Learned estimates of DFT results for possibly hypothetical materials (not first-principles results)

Task: estimate the ML-HSE06 result for the point defect Co<sub>Li</sub> in LiPbB<sub>5</sub>O<sub>9</sub> [P2<sub>1</sub>/c, monoclinic] (remark: further charges may be stable).
Answer: transition level above valence band (0/-1) 5.40 eV

Q: What does ML-r²SCAN give for BaPd<sub>4</sub>Sn<sub>6</sub> [P-6m2, hexagonal]?
A: The formation energy is -0.50 eV/atom.